1. tetragonal Na3Sb5OsRu [I4/mmm]: ML-DFT (r2SCAN) modulus of rigidity 27.6 GPa
2. hexagonal AlRhZrO5 [P63mc], (11-21)-oriented surface, from the bulk band edges: ML-hybrid DFT (HSE06) IP 6.68 eV
3. triclinic Li2EuTiO4 [P1]: ML-PBEsol+U (remark: without LO-TO splitting) top zone-centre optical mode 696 cm^-1
4. In4Sn3O12(001) on top of Sc2Te3(001): ML-r2SCAN+rVV10 (remark: this method failed a lab check) interfacial work of separation 1.28 J/m^2
5. orthorhombic Mn3RuSb2 [Pmc21]: ML-DFT (r2SCAN) modulus of rigidity 33.8 GPa
6. HfO(PoO3) [P2/m]: ML-r2SCAN+D4 static ε_r 48.6
7. orthorhombic KCu2NbSe4 [Ama2], Mg-on-Cu substitution: ML-DD-RSH-CAM (remark: further charges may be stable) donor level (+/0) above E_v 1.87 eV
8. trigonal Ho3N2Se [P-3m1]: ML-DFT (r2SCAN) (remark: 4f levels left out) estimated E_g 0.00 eV
9. triclinic In2Ga2PtSeS2 [P-1], calculated at 300 K: ML-r2SCAN+rVV10 lattice thermal conductivity κ_l in the absence of isotopic disorder 3.8 W/mK
10. monoclinic Sr7W4O19 [C2/m]: ML-hybrid DFT (HSE06) ion-clamped dielectric constant 4.02
11. non-crystalline aluminum boron oxynitride (B/(Al+B) = 0.17, N/(N+O) = 0.31): ML-r2SCAN+rVV10 (remark: a learned potential made the glass) tensile modulus 171 GPa
12. Im-3m Na(110) on Pm-3m TmMg(110): ML-r2SCAN+rVV10 (remark: this method failed a lab check) interfacial work of separation 0.97 J/m^2
13. Ag17Co12 [I-43m], (110) surface: ML-DFT (r2SCAN) C adsorption energy (r2SCAN) 2.92 eV
14. amorphous Sc2Mn2O7 on a GaN substrate: ML-r2SCAN with hybrid band edges (remark: a learned potential made the glass; this method failed a lab check) conduction-band offset (Sc2Mn2O7 minus GaN) 0.74 eV
15. orthorhombic ordered Zn0.5Cd0.5Te [Pna21], (100)-oriented surface: ML-r2SCAN+rVV10 E_surf 0.35 J/m^2
16. V(110)/MoN(0001) interface: ML-r2SCAN+rVV10 (remark: this method failed a lab check) interfacial work of separation 5.82 J/m^2